Properties predicted by machine learning for known or invented materials (not simulated directly).

Within ML-r2SCAN+rVV10, amorphous Ge36Se57Te7 (remark: a learned potential made the glass) is found to have a material density of 4.40 g cm⁻³.
The (102) surface of MnW(BO3)2 in P-1 (from the bulk band edges) was studied in ML-HSE, where its ionization potential (IP) equals 5.57 eV.
Within ML-HSE, NaFe(SO4)F in C2/c is found to have a high-frequency dielectric constant of 2.47.
Within ML-r2SCAN+D3, amorphous Te-As-Si-Sb-S (19 at.% As, 18 at.% Si, 12 at.% Sb and 10 at.% S, balance Te) (remark: a learned potential made the glass) is found to have a formation energy per atom of -0.04 eV/atom.